Learned estimates of DFT results for real and hypothetical materials:

At the ML-r²SCAN shifted to the HSE06 gap level, LiSc5MoWS16 [P-1] shows a birefringence at 589 nm of 0.6.

According to ML-r²SCAN+rVV10, BaBiS2F [P3] has an elastic constant (C44) of 19 GPa.

According to ML-r2SCAN meta-GGA, the (100) facet of NiFe2Si2O8 [P21/c] has a tensile surface stress averaged over directions of 0.0 N/m.

According to ML-r2SCAN meta-GGA, BaPdCu2 [Cmcm] has an interband ε2 (1.5 eV) of 15.

According to ML-r²SCAN+U and HSE06, Sr2CoMoO6 [Fm-3m] has an electronic polarisability of 17 Å³ per formula unit.

At the ML-r²SCAN+rVV10 level, CaAs4S7 [C2/m] shows a transverse sound speed of 2.3 km/s.

At the ML-r²SCAN, against HSE06's band edges level, interstitial H in LiBaInTe3 [Cmcm] shows a defect's deepest level, from the nearer band edge of 0.36 eV.

According to ML-r²SCAN+rVV10, Cs2RbPaSe4 [P2/m] has a universal anisotropy index of 1.6.

According to ML-r2SCAN meta-GGA, LaCr9Co7Pt3 [P4/mmm] has a lowest plasma frequency of 1.3 eV.

At the ML-r²SCAN+rVV10 level, MnUS4 [P2/m] shows a spin polarisation at Fermi level of 100 %.

At the ML-r2SCAN meta-GGA level, Hf4C2AsP [P-6m2] shows a volume of 16 Å³ per atom.

According to ML-r²SCAN+rVV10, AsPoCl [P63mc] has a universal anisotropy index of 1.6.